Machine-learning estimates, not calculations

crystal & symmetry & case & functional & remark & result \\
\hline
hexagonal La2O3 & - & substitutional C on the O site as a nearest neighbour of Sn on the La sublattice & ML-estimated HSE06 & shallow levels aren't counted & E(+1/0) − E_VBM 3.1 eV \\
Hf0.5Zr0.5O2 in hafnia's polar orthorhombic form, with Hf and Zr in alternate (001) planes & - & Fe_Hf-Mg_Hf complex & estimated HSE06 & shallow levels aren't counted & -4/-5 thermodynamic level below the CBM 0 eV \\
zinc-blende GaAs & F-43m & Cu on the Ga site paired with Ge at a Ga site & estimated HSE06 & - & binding energy with the Fermi level at the conduction band's bottom 0.58 eV \\
rhombohedral YOF & - & +2 state of interstitial Zr atoms & ML-estimated r2SCAN & - & migration barrier 1.87 eV \\
GeO2 & - & Mn_int^+3, α-quartz & surrogate r2SCAN & - & diffusion barrier 0.39 eV \\
germanium & - & substitutional Ga on the Ge site and substitutional Sb on the Ge site on neighbouring sites & surrogate HSE06 & - & neutral binding energy 1.19 eV \\
α-Al2O3 & - & interstitial Cl next to interstitial Cu & surrogate HSE06 & shallow levels aren't counted & thermodynamic charge transition level (+1/0) from the valence band 4.13 eV \\
bulk 2H-WS2 & - & nearest-neighbor pair of substitutional La on the W sublattice and Ge at a W site & ML-predicted HSE06 & shallow levels aren't counted & energy of the -2/-3 transition above the valence band top 1.39 eV \\
β-Ga2O3 & - & 1NN complex of the Be-on-Ga substitution with Co at an interstitial site & ML-HSE06 & shallow levels aren't counted & E(+2/+1) − E_VBM 0.61 eV \\
sinoite (Si2N2O) & - & nearest-neighbour pair of a single Cl atom replacing O and the P-on-N substitution & ML-HSE06 & shallow levels aren't counted & transition level above valence band (+2/+1) 0.39 eV \\
BN & F-43m & Pd_i in the 0 charge state, zinc-blende & ML-predicted HSE06 & - & rate-limiting migration barrier 1.08 eV \\
wurtzite GaN & P63mc & substitutional Ca on the Ga site paired with a single W atom replacing Ga at nearest-neighbour distance & estimated HSE06 & shallow levels aren't counted & E(+1/0) − E_VBM 2.38 eV \\
monoclinic HfO2 & - & one K atom in place of a host Hf atom as a nearest neighbour of substitutional Ba on the Hf site & ML-estimated HSE06 & shallow levels aren't counted & -3/-5 level relative to the VBM 2.57 eV \\
cubic Y2O3 & Ia-3 & one N atom in an interstitial position as a nearest neighbour of a single N atom replacing O & ML-estimated HSE06 & - & complex binding energy for total charge -4 -0.76 eV \\
tetragonal SrTiO3 & - & B on Ti's site next to interstitial Ni & ML-HSE06 & - & energy released by the reaction B_Ti(0) + Ni_i(+2) → B_Ti–Ni_i(+2) 0.81 eV \\
rutile SnO2 & P42/mnm & nearest-neighbor pair of a Li interstitial and Nb substituting for Sn & estimated HSE06 & - & energy lowering upon pairing, Nb_Sn(+1) + Li_i(+1) → Nb_Sn–Li_i(+2) -0.27 eV \\
cubic CeO2 & - & Ce_O substitution paired with a Mn_i interstitial & ML-estimated HSE06 & - & binding energy (positive if they attract) (Ce_O(0) + Mn_i(-1) → Ce_O–Mn_i(-1)) 1.01 eV \\
wurtzite AlN & - & single Mn atom replacing Al as a nearest neighbour of the K_i defect & surrogate HSE06 & - & binding energy (positive if they attract) (between neutral defects) 4.2 eV \\
bulk 2H-MoS2 & - & nearest-neighbour configuration of La substituting for Mo and one Ta atom in place of a host Mo atom & ML-HSE06 & - & binding energy of the -1 complex 0.13 eV \\
zinc-blende InP & F-43m & Ga on In's site next to interstitial F & ML-HSE06 & shallow levels aren't counted & ε(+1/-1) − E_V 0.39 eV \\
4H-SiC & P63mc & Be_Si-Li_i complex & surrogate HSE06 & shallow levels aren't counted & thermodynamic 0/-1 level above the valence band 0.49 eV \\
diamond cubic Si & Fd-3m & complex of substitutional phosphorus on the silicon sublattice and interstitial silicon & surrogate HSE06 & - & neutral-state association energy 1.24 eV \\
wurtzite ZnO & - & single Sr atom replacing Zn directly beside Ta on the Zn sublattice & ML-HSE06 & - & binding energy in the neutral charge state 0.09 eV \\
litharge-type SnO & - & nearest-neighbor pair of Sc in place of one Sn atom and a Nb_Sn substitution & ML-HSE06 & shallow levels aren't counted & +2/0 ionization level above the VBM 0.05 eV \\